Predictions of a model fitted to DFT for known or invented materials.

Compound & Method & Remark & n-type SBH [eV] \\
\hline
Ca2N on 6H-SiC(000-1) & ML-r2SCAN with HSE06 band edges & this method failed a lab check & 2.7 \\
MgCu2/Ge (001) interface & ML-r2SCAN with HSE06 band edges & this method failed a lab check & 0.4 \\
MgAg/4H-SiC (000-1) interface & ML-r2SCAN with HSE06 band edges & this method failed a lab check & 2.2 \\
GdSi2/Ge (110) interface & ML-r2SCAN with HSE06 band edges & this method failed a lab check; 4f levels left out & 0.6 \\